Surrogate-model predictions

formula	space group	case	functional	remark	result
α-quartz SiO2	P3221	first-neighbour pair formed by a single P atom replacing Si and the Be-on-Si substitution	surrogate HSE06	shallow levels aren't counted	ε(+1/0) measured down from the conduction band edge 6.7 eV
4H-SiC	P63mc	H_i interstitial beside Pt on the Si site	estimated HSE06	shallow levels aren't counted	transition level below conduction band (+1/0) 2.44 eV
α-Al2O3	R-3c	nearest-neighbour configuration of the Y_Al substitutional defect and Al at an interstitial site	surrogate HSE06	shallow levels aren't counted	ε(+3/+2) measured down from the conduction band edge 2.35 eV
alpha-quartz GeO2	P3121	complex of Cl replacing an O atom and Sr substituting for Ge	ML-predicted HSE06	shallow levels aren't counted	distance of the +2/+1 level below the conduction band 5.03 eV
monoclinic HfO2	-	Se on the O sublattice immediately neighbouring the N_i defect	ML-predicted HSE06	shallow levels aren't counted	charge transition level (+4/+3) below the conduction band minimum 4.55 eV
monoclinic gallium sesquioxide	-	Al-on-Ga substitution neighboring a vanadium interstitial	estimated HSE06	shallow levels aren't counted	transition level below conduction band (+3/+2) 2.25 eV
wurtzite AlN	P63mc	Fe_Al-Zr_Al pair	ML-HSE06	shallow levels aren't counted	ε(+1/0) measured down from the conduction band edge 2.99 eV
InGaZnO4	P2/m	Mn on Ga's site next to interstitial Be, an ordered alloy	surrogate HSE06	shallow levels aren't counted	depth of the +3/+2 level below the CBM 2.61 eV
monoclinic ZrO2	P21/c	V_O defect in the first coordination shell of the Te_O substitutional defect	estimated HSE06	shallow levels aren't counted	distance of the 0/-1 level below the conduction band 0.28 eV
orthorhombic Si2N2O	-	Ti at a site normally held by Si immediately neighbouring one Al atom in place of a host Si atom	ML-HSE06	shallow levels aren't counted	+1/0 transition level relative to the CBM (downward) 6.51 eV
zinc-blende GaAs	F-43m	As on Ga's site next to interstitial Cl	surrogate HSE06	shallow levels aren't counted	depth of the +1/0 level below the CBM 0.45 eV
rutile SnO2	P42/mnm	nearest-neighbour pair of substitutional Be on the Sn site and substitutional S on the O site	surrogate HSE06	shallow levels aren't counted	ε(+6/+5) measured down from the conduction band edge 2.3 eV
cubic Y2O3	Ia-3	H atom at an interstitial site beside a Zn_Y substitution	ML-predicted HSE06	shallow levels aren't counted	CBM-referenced depth of ε(+1/0) 4.86 eV
anatase TiO2	I41/amd	N at a site normally held by O and C at a site normally held by Ti on neighbouring sites	ML-HSE06	shallow levels aren't counted	+2/-1 transition level relative to the CBM (downward) 1.17 eV
cubic In2O3	-	P_O-Sb_In complex	estimated HSE06	shallow levels aren't counted	transition level below conduction band (+7/+5) 1.74 eV